Properties predicted by machine learning for possibly hypothetical materials (not calculations).

crystal  symmetry  system  theory  remark  result
V5Ir3  P63/mcm  neutral V vacancy, V-rich  ML-r²SCAN  -  formation energy 2.36 eV
Ta<sub>2</sub>KrF<sub>12</sub>  C2/m, no. 12  -  ML-r2SCAN+rVV10  -  predicted band gap 4.07 eV
amorphous Sb92Bi8 oxynitride with 7% N  -  -  ML-r2SCAN with HSE06's shift  a learned potential made the glass; this method failed a lab check  predicted Tauc gap 3.28 eV
CeAlN<sub>2</sub>  C2/c, no. 15  -  ML-HSE  without LO-TO splitting  highest zone-center phonon frequency 812 cm-1
ML Bi<sub>2</sub>Te<sub>3</sub> on a WSi<sub>2</sub>(110) electrode  -  -  ML-r2SCAN+rVV10 with HSE06 band edges  this method failed a lab check  electron barrier -0.69 eV
La<sub>2</sub>IrZn<sub>7</sub>  Pna2<sub>1</sub>, no. 33  -  ML-r²SCAN  -  bulk modulus 80 GPa
In(101)/Rb<sub>2</sub>PtS<sub>2</sub>(011), fit 2  -  -  ML-r2SCAN+rVV10 with HSE06 band edges  this method failed a lab check  electron barrier 1.02 eV
a-Si<sub>0.44</sub>Y<sub>0.35</sub>Ta<sub>0.21</sub>O<sub>1.93</sub>  -  -  ML-r²SCAN  a learned potential made the glass  formation energy -3.23 eV/atom
amorphous Si67Ti18Zr8Pd7 oxynitride with 49% N  -  -  ML-r²SCAN  a learned potential made the glass  static dielectric constant 11.0
Ba2Ag2AsP  P-6m2  temperature: 300  ML-r2SCAN+rVV10  -  mean lattice thermal conductivity with one isotope of each element at 300 K by the Boltzmann equation in r2SCAN 2.97 W/(m K)
TlAlTe<sub>2</sub>  R-3m, no. 166  interstitial H atom (H<sub>i</sub>)  ML-r2SCAN+rVV10 with HSE06 band edges  further charges may be stable  transition level above valence band (0/-1) 0.09 eV
Ba<sub>6</sub>YAg<sub>2</sub>SbTe<sub>9</sub>  I-42m, no. 121  -  ML-r2SCAN+rVV10  -  shear modulus 18.9 GPa
Ca<sub>6</sub>Te<sub>3</sub>Se<sub>2</sub>S  C2/m, no. 12  -  ML-r2SCAN+rVV10  -  bulk modulus 48.4 GPa
ScGa<sub>2</sub>/c-BN(001) interface  -  -  ML-r²SCAN  -  interface energy 3.16 J/m²
a-Hf<sub>0.75</sub>Si<sub>0.2</sub>Nb<sub>0.05</sub>O<sub>2.025</sub>  -  -  ML-r2SCAN+rVV10  a learned potential made the glass  density 7.70 g/cm³
LaNbO4  P2/c  (11-1) surface  ML-RPBE  -  adsorption energy of N by RPBE 2.40 eV
Ag(100)/ZnSiSb<sub>2</sub>(100) (Pna2<sub>1</sub>) junction, fit 2  -  -  ML-r2SCAN+rVV10  this method failed a lab check  work of separation 1.27 J/m²
crystalline Hf<sub>3</sub>WN<sub>4</sub>–Al<sub>2</sub>O<sub>3</sub> interface  -  -  ML-r²SCAN  a learned potential made the glass  unrelaxed work of separation 1.05 J/m²
C(TeO<sub>3</sub>)<sub>2</sub>  P2<sub>1</sub>/c, no. 14  missing O atom (v<sub>O</sub>)  ML-HSE  further charges may be stable  transition level above valence band (+1/0) 2.24 eV
monolayer Bi2Se3 on Ag(111)  -  -  ML-r2SCAN+rVV10 with HSE06 band edges  this method failed a lab check  electron barrier -0.89 eV
Ca<sub>4</sub>Sn<sub>3</sub>O<sub>10</sub>  Pbca, no. 61  at 300 K  ML-r²SCAN  -  isotopically pure lattice thermal conductivity 3.6 W/(m K)
(010) Sr<sub>2</sub>CaMg<sub>4</sub>Cd<sub>2</sub>N<sub>6</sub> surface  Cm, no. 8  -  ML-r²SCAN  -  ionization energy 3.45 eV
AlAs–In<sub>0.25</sub>Al<sub>0.75</sub>As<sub>0.875</sub>Sb<sub>0.125</sub> heterointerface, (110) orientation, at the in-plane lattice constant of GaSb  -  -  ML-HSE06 with spin–orbit coupling  this method failed a lab check  electron barrier from the first layer into the second -0.01 eV
SrO(100)/Ca<sub>3</sub>SiO(100) junction  -  -  ML-r2SCAN+rVV10  this method failed a lab check  work of separation 0.65 J/m²